Properties predicted by machine learning (not calculations).

Calculations on AgCu<sub>2</sub>Pd (space group Cmmm, No. 65) with ML-r2SCAN yield an interband ε2 (1.5 eV) of 18.0.

Calculations on VKCaO<sub>4</sub> (space group P2<sub>1</sub>3, No. 198) with ML-r2SCAN yield a hole polaron mass of 18.0 m_e.

Calculations on Ni5GeN (space group P4/mmm) with ML-r2SCAN yield a spin polarisation at Fermi level of -2 %.

With ML-r2SCAN, we obtain for Ca<sub>5</sub>Ge<sub>2</sub>P<sub>6</sub> (space group Pbam, No. 55) (T = 300 K) a frequency below which heat is carried (90%) of 173 cm-1.

Calculations on CuAg<sub>2</sub>Ru (space group P4/mmm, No. 123) with ML-r2SCAN yield a Debye temperature of 298 K.

Calculations on Pt<sub>3</sub>Ru<sub>4</sub>Ag<sub>4</sub>Zn<sub>8</sub>V<sub>2</sub> (space group I4/mmm, No. 139) with ML-r2SCAN yield an interband ε2 (5 eV) of 6.86.

Calculations on Sc<sub>4</sub>Sr<sub>8</sub>I<sub>7</sub>F<sub>21</sub> (space group P3m1, No. 156) with ML-r2SCAN yield a largest longitudinal d of 5.2 pC/N.

With ML-r2SCAN+rVV10, we obtain for the tetragonal TaP (101)/orthorhombic TlI (001) interface an interface dipole of 0.69 eV.

Calculations on TiSc (space group Pmc2<sub>1</sub>, No. 26) with ML-r2SCAN yield a rms Fermi velocity of 1.53 ×10⁵ m/s.

With ML-r2SCAN, we obtain for Rh3PdSn2 (space group Pmc21) a mean interband ε2 from 800 to 2500 nm of 45.0.

Calculations on La<sub>3</sub>GeO<sub>2</sub>N<sub>3</sub> (space group Fmm2, No. 42) with ML-r2SCAN yield a largest longitudinal e of 1.83 C/m².

Calculations on ScN<sub>2</sub>Br<sub>3</sub> (space group P6<sub>3</sub>/mmc, No. 194) with ML-r2SCAN+rVV10 shifted to the HSE06 gap yield a birefringence at 589 nm of 0.136.